# Approximate values from a learned model for real and hypothetical materials (not simulated directly)

crystal  space group  functional  result
Cu3Ag intermetallic  Pm-3m  ML-r2SCAN  max. phononic bandgap width 0 cm^-1
Cr2MgCaBa2F14  C2/c  ML-r2SCAN+U  upper limit of the phonon spectrum 633 cm^-1